Values estimated by a neural network for possibly hypothetical materials.

Rh (001)/SrF2 (110) (fluorite type) interface / ML-r2SCAN+rVV10 with HSE06 band edges / Schottky barrier Φn 4.15 eV
Ba2BiNbO6 (R-3), Y on Ba's site / an ML model of the study of a defect (r2SCAN, against HSE06's band edges) (remark: further charges may be stable) / E_form (mid-gap Fermi level, growth conditions favoring the defect) 1.27 eV
scandium tin fluoride ScSnF7 (P21) / ML-r²SCAN / mh* 14.5 m_0
Cs2GeO3 (Cmce) / ML-HSE06 / static k value 9.0
Ir on AlGaN2(000-1) / ML-r2SCAN with HSE06 band edges (remark: this method failed a lab check) / Schottky barrier Φn 1.97 eV
film of B2 YAg (110) on brownmillerite-type Ca2Al2O5 (010) / ML-r2SCAN+rVV10 with HSE06 band edges (remark: this method failed a lab check) / Schottky barrier Φn 1.15 eV
PdNb2O6 (Pnma) / ML-r²SCAN / formation energy -2.32 eV/atom
NaSbO3/K0.5Ag0.5Ta0.75Sb0.25O3 heterostructure, (001) orientation, at the in-plane lattice constant of KTaO3 / an ML model of a dielectric-dependent hybrid + spin-orbit coupling (remark: this method failed a lab check) / conduction band lineup (K0.5Ag0.5Ta0.75Sb0.25O3 measured from NaSbO3) 1.56 eV
ordered In0.5Al1.5O3 (P42/mcm), In_Al center, at the defect's most favorable μ limit / ML-r2SCAN with HSE06 band edges (remark: further charges may be stable) / midgap formation energy 0.70 eV
Ba2Si3O8 (P21/c), Fe_Si center, at the defect's most favorable μ limit / ML-r2SCAN with HSE06 band edges (remark: further charges may be stable) / midgap formation energy 0.77 eV
film of tetragonal TiAl3 (001) on hexagonal SrCuAs (10-10) / ML-r2SCAN+rVV10 with HSE06 band edges (remark: this method failed a lab check) / Schottky barrier Φn 0.62 eV
PaB2H (Cmmm) / ML-r²SCAN / bulk modulus B 182 GPa